Estimates, from a fitted model

ML-estimated energy gap (LiNb$_{0.43}$Ta$_{0.57}$O$_{3}$): 4.00 electronvolts

ML-estimated energy gap (Li0.5GePb1.75S3.4Se0.6): 1.52 electronvolts

ML-estimated energy gap (As$_{4}$Br$_{24}$Mo$_{6}$N$_{5}$): 1.80 electronvolts

ML-estimated energy gap (As$_{2}$Ce$_{5}$Cl$_{3}$S$_{9}$): 1.99 electronvolts